Machine-learning estimates, not calculations

crystal  functional  remark  work of separation [J m⁻²]
MgSe (100) covered by SrTiO3 (100)  ML-estimated r2SCAN+rVV10  -  1.2
Ga2Se3 (010) covered by FePt (100)  ML-estimated r2SCAN+rVV10  this method failed a lab check: work of separation  1.7